The numbers that follow are not calculations or measurements: all are machine-learned estimates of what the specified method would give. Some random noise has been added.

The ML-estimated HSE06 prediction for the pairing energy (isolated neutral defects minus neutral pair, positive if bound) of the Te_Si substitutional defect with the Br_Si substitutional defect as its nearest neighbour in silicon is 1.89 eV.
The entry for an interstitial vanadium atom bound to a vacancy with one Se on neighbouring lattice sites in germanium records the ML-estimated HSE06 interstitial binding energy (relative to the existing neutral cluster and a distant neutral interstitial, positive if bound) as about 3.0 eV.
According to ML-estimated HSE06, the interstitial-to-cluster binding energy for an interstitial N atom held at the In3V complex in Ge (remark: all defects neutral) equals 3.7 eV.
The table lists the ML-estimated HSE06 neutral binding energy (referenced to the two isolated neutral defects, positive if pairing is favoured) for the first-neighbour pair formed by the W-on-Si substitution and a single Li atom replacing Si in silicon as about 2.0 eV.
